ML-r2SCAN with hybrid band edges gives amorphous Y0.8Hf0.2O1.6 on 4H-SiC (remark: a learned potential made the glass; this method failed a lab check) an electron barrier of 0.10 eV.
ML-r2SCAN+U predicts that Cs2LaPuO6 [Fm-3m] has an electronic permittivity of 4.71.
ML-r2SCAN on a learned potential's paths predicts that Sn_i migration in SnGa2MgP4 [No. 82] (ion charge: 3, path: the easiest) has a migration barrier of 0.78 eV.
ML-G0W0 with spin-orbit coupling predicts that HgBa2Te3 [No. 14] has an estimated band gap of 1.93 eV.
ML-r2SCAN+rVV10 predicts that P42/mnm SnO2(101) on R-3m GeSb2Te4(0001) (remark: this method failed a lab check) has a work of separation of 0.41 J/m².
an ML model of the study of a defect (r2SCAN, against HSE06's band edges, with one trapped carrier's self-interaction removed) predicts that the point defect Sn_In in AlIn2P3 [No. 119] (remark: further charges may be stable) has a defect's formation energy in mid-gap, under the growth that favours it of 0.08 eV.
an ML model of a dielectric-dependent hybrid with spin–orbit coupling predicts that a β-Al0.5In0.5GaO3/β-Ga2O3 heterostructure on β-AlGaO3(010) (remark: this method failed a lab check) has an electron barrier from the first layer into the second of 0.19 eV.
ML-r2SCAN meta-GGA predicts that AlRu6Ti5 [No. 71] has an estimated band gap of 0.00 eV.
ML-r2SCAN meta-GGA gives amorphous Zr50Ni15P35 (remark: a learned potential made the glass; the modulus is about 15% above a fully relaxed glass's) a Young's modulus of 139 GPa.
ML-r2SCAN meta-GGA gives amorphous In71Al15Sn14 oxide (remark: a learned potential made the glass) a static dielectric constant of 15.1.
ML-r2SCAN+rVV10 with HSE06 band edges predicts that C2/c Ta2O5(110) on Pnma SrGd2O4(001) (remark: 4f levels left out) has a valence offset (film less substrate) of -0.62 eV.
ML-HSE06 with spin–orbit coupling predicts that an In0.1875Al0.8125As0.8125Sb0.1875/Al0.6875Ga0.3125As0.5Sb0.5 heterostructure on In0.875Al0.125As(001) (remark: this method failed a lab check) has a hole barrier from the first layer into the second of -0.22 eV.
ML-r2SCAN+rVV10 with HSE06 band edges predicts that monolayer PbI2 on 1T-TaSe2 (remark: this method failed a lab check) has an electron barrier of 0.73 eV.
ML-r2SCAN+rVV10 gives CsNaMgInSb4P [Cmm2] (temperature: 300) a mean lattice thermal conductivity with one isotope of each element at 300 K by the Boltzmann equation in r2SCAN of 0.93 W/(m K).
ML-r2SCAN meta-GGA gives Ca3B2N4 [No. 166] an estimated band gap of 2.91 eV.
ML-r2SCAN meta-GGA predicts that the (0 1 0) surface plane of Pt2HfO6 [No. 65] has an ionization potential of 6.55 eV.
ML-r2SCAN meta-GGA predicts that BaMo2O11Se2 [No. 36] (evaluated at temperature T = 300 K) has an isotopically pure lattice thermal conductivity of 0.96 W/(m K).
ML-r2SCAN meta-GGA predicts that Ca3Ag3Ga [C2/m] has a plasma frequency of 3.35 eV.
ML-HSE06 hybrid DFT gives the (10-14) surface of SrAl2O(BO3)2 [R32] (from the bulk band edges) an ionization potential of 7.80 eV.
ML-r2SCAN meta-GGA predicts that the (1 0 0) surface plane of Pd4SrTe2 [No. 136] has a surface energy of 0.80 J/m².
ML-r2SCAN meta-GGA gives PdZr3O [No. 221] a plasma frequency of 4.26 eV.
ML-r2SCAN meta-GGA gives ZnAu3Si2 [No. 59] an estimated band gap of 0.00 eV.
ML-r2SCAN+U+rVV10 gives Ru2Cs4SeSCl10 [No. 107] a mean electron effective mass of 5.5 electron masses.
ML-r2SCAN+U+rVV10 gives Na3TeMo3F15 [No. 12] a hole mass of 15.2 m_e.
ML-r2SCAN with HSE06 band edges predicts that the point defect V_Zr in SnZrO4 [No. 65] (under the most favorable growth conditions for the defect) (remark: further charges may be stable) has a formation energy with Fermi level in mid gap of 6.56 eV.
ML-r2SCAN+rVV10 with HSE06 band edges gives the point defect V_Ba in GaYBa2O5 [No. 36] (under the most favorable growth conditions for the defect) (remark: further charges may be stable) a formation energy with Fermi level in mid gap of 1.24 eV.
ML-r2SCAN meta-GGA gives cubic perovskite PaRbO3 a hole mass of 1.04 m_e.
ML-HSE06 with spin–orbit coupling predicts that an InAs/InAlSb (In fraction 0.1875) heterostructure on In0.875Al0.125As(001) (remark: this method failed a lab check) has an electron barrier from the first layer into the second of 1.27 eV.
ML-GGA-PBEsol predicts that the (1 0 0) surface plane of Re3Ge [No. 223] has a work function of 4.69 eV.
ML-r2SCAN meta-GGA gives a neutral Si vacancy in Mg2BaSi2O7 [P-421m] (Si-rich) a formation energy of 13.09 eV.
ML-r2SCAN+rVV10, from the Fermi surface gives CoTl2I [No. 12] a mean plasma frequency of 1.43 eV.
ML-r2SCAN+rVV10 with HSE06 band edges gives PdF4(110)/CaMg2As2(0001), coincidence cell 3 a valence offset (film less substrate) of -1.74 eV.